Machine-learning estimates, not calculations

| compound | method | remark | work of separation [J/m²] |
|---|---|---|---|
| P6/mmm NdGa2(10-12) on Pm-3m CsCl(100) | ML-predicted r²SCAN+rVV10 | this method failed a lab check: work of separation | 0.85 |
| Sb2Te3(0001) [R-3m]/CdF2(111) [Fm-3m] interface | ML-predicted r²SCAN+rVV10 | - | 0.29 |
| F-43m ZnS(110) on Ia-3 Ho2O3(110) | ML-predicted r²SCAN+rVV10 | - | 1.37 |
| TiSe2(0001) [P-3m1]/RbH(100) [Fm-3m] interface | ML-predicted r²SCAN+rVV10 | this method failed a lab check: work of separation | 0.36 |
| Co2MnAl(110) [Fm-3m]/V2MoO8(010) [Cmm2] interface | ML-predicted r²SCAN+rVV10 | this method failed a lab check: work of separation | 2.75 |
| P63/mmc Ti3Al(0001) on Fm-3m Pt(110) | ML-predicted r²SCAN+rVV10 | - | 5.81 |
| NiB(110) [Cmcm]/In(101) [I4/mmm] interface | ML-predicted r²SCAN+rVV10 | - | 2.42 |
| MgGeO3(110) [C2/c]/GeO2(100) [P42/mnm] interface | ML-predicted r²SCAN+rVV10 | - | 0.97 |
| Fd-3m LaRh2(100) on Pm-3m KMgF3(100) | ML-predicted r²SCAN+rVV10 | this method failed a lab check: work of separation | 0.87 |
| Ta2Te3(20-1) [C2/m]/HoN(100) [Fm-3m] interface | ML-predicted r²SCAN+rVV10 | this method failed a lab check: work of separation | 0.52 |
| ZrC(100) [Fm-3m]/SnSe2(0001) [P-3m1] interface | ML-predicted r²SCAN+rVV10 | this method failed a lab check: work of separation | 1.18 |
| rutile-structured OsO2(110)/CoAl(110) interface | ML-predicted r²SCAN+rVV10 | this method has passed no lab check, and failed one on pairs that react | 2.89 |
| Co2FeAl(111) [Fm-3m]/Sc2O2S(0001) [P63/mmc] interface | ML-predicted r²SCAN+rVV10 | this method failed a lab check: work of separation | 1.33 |
| I4/mmm NbGa3(101) on P-62m Pd2Si(10-10) | ML-predicted r²SCAN+rVV10 | - | 3.1 |
| Fm-3m TaN(100) on Pnma Ru2Si(010) | ML-predicted r²SCAN+rVV10 | - | 3.48 |
| Ru5Si3(110) [Pbam]/PbI2(0001) [P63mc] [4H polytype] interface | ML-predicted r²SCAN+rVV10 | this method failed a lab check: work of separation | 0.87 |